Estimates, from a fitted model

Table. ML-estimated Debye temperature [K].
ErGePd2 [Fm-3m] = 230
La3CdSi = 190
Cl12 Co1 La3 = 220
Cu3 Mn4 Nd1 O12 [Im-3, cubic] = 560
Cu3 Pb2 Se2 = 170
In<sub>0.88</sub>Li<sub>0.12</sub> = 140
As2 Ba2 Mn2 Ni1 O2 = 260
Nb4.77Se0.08Te3.92 = 260
Bi4 Pt3 Y3 = 190
Ca3 Ge2 La2 O6 = 380
Al8 Fe4 La1 = 490
As2 Ba2 Li1 = 220
Ir3 Sm1 Sn2 = 280
Bi1 Ru1 Yb1 [F-43m, cubic] = 190
Nb<sub>0.94</sub>Ta<sub>0.06</sub>Cr<sub>2</sub> = 450
As3 In1 Mo1 Ni1 = 270
Re1 Sb1 Ta1 [Ima2, orthorhombic] = 240
K0.04NdCu0.36Te2 = 200
LaSi<sub>0.4</sub>Pt<sub>1.6</sub> = 210
Ba1 P1 Pd1 = 240
Ga1 Na2 Zn3 = 280
As2 Mg1 Zn2 = 300
Mn<sub>2</sub>As<sub>0.9</sub>Sn<sub>0.1</sub> = 300
Gd2 Mn1 = 180
Re<sub>3</sub>Ge<sub>6.85</sub>Pt<sub>0.15</sub> = 400
LaRh<sub>0.5</sub>Co<sub>1.48</sub>As<sub>2</sub> = 300
Ir1 Si1 Sn1 = 260
H17 Te15 [Pm-3m, cubic] = 140
Ge2 Mg1 Mn2 = 360
Ru1 S4 Zn2 = 320
Tb3Al = 190
O1 S1 Tm1 = 330